Estimated by a model fitted to DFT

compound  space group  case  theory  remark  result
beta-gallia  C2/m  pair made of interstitial F and a C dopant on an O site  surrogate HSE06 hybrid DFT  shallow levels aren't counted  charge-state transition level (0/1-) referenced to the VBM 2.83 eV
zinc(II) oxide  -  pair made of a Ge dopant on a Zn site and a Cu dopant on a Zn site  surrogate HSE06 hybrid DFT  shallow levels aren't counted  charge-state transition level (2+/1+) referenced to the VBM 1.89 eV
alpha-Al2O3  R-3c  La on Al's site next to Li on Al's site  ML-HSE06 hybrid DFT  -  binding energy Eb for neutral defects (> 0 is attractive) 1.46 eV
cubic yttrium(III) oxide  Ia-3  pair made of a Na dopant on an Y site and a Ga dopant on an Y site  ML-estimated HSE06 hybrid DFT  -  binding energy Eb for (Ga_{Y}-Na_{Y})⁰ from Ga_{Y}⁰ + Na_{Y}⁰ (> 0 is attractive) 0.99 eV
germanium  -  pair made of interstitial K and a substitutional Zn dopant  ML-estimated HSE06 hybrid DFT  -  binding energy Eb for n-type limit, EF = Ec (> 0 is attractive) 0.71 eV
low quartz (silicon dioxide)  -  pair made of an Y dopant on a Si site and a Te dopant on an O site  surrogate HSE06 hybrid DFT  shallow levels aren't counted  charge-state transition level (1+/0) referenced to the VBM 2.82 eV
indium(III) phosphide  -  Va_{In}-mediated Na_{In} diffusion, q=-5  ML-r2SCAN meta-GGA  -  migration barrier 1.74 eV
gallium(III) arsenide  -  pair made of interstitial Cl and a F dopant on an As site  surrogate HSE06 hybrid DFT  shallow levels aren't counted  charge-state transition level (1+/1-) referenced to the VBM 1.11 eV
4H-SiC  P63mc  Te on Si's site next to interstitial H  ML-estimated HSE06 hybrid DFT  -  binding energy Eb for neutral defects (> 0 is attractive) 2.07 eV
ordered Hf₀.₅Zr₀.₅O₂  Pc  pair made of interstitial O and a vacant Hf site, ordered alloy phase  surrogate HSE06 hybrid DFT  -  binding energy Eb for (Va_{Hf}-Oᵢ)²⁺ from Va_{Hf}⁰ + Oᵢ²⁺ (> 0 is attractive) 2.41 eV
α-quartz germanium oxide  -  pair made of a W dopant on a Ge site and a Si dopant on a Ge site  ML-estimated HSE06 hybrid DFT  -  binding energy Eb for n-type limit, EF = Ec (> 0 is attractive) 0.09 eV
zinc-blende Si₀.₅Ge₀.₅  -  pair made of interstitial Mn and a B dopant on a Si site, ordered alloy phase  ML-predicted HSE06 hybrid DFT  -  binding energy Eb for neutral defects (> 0 is attractive) 1.4 eV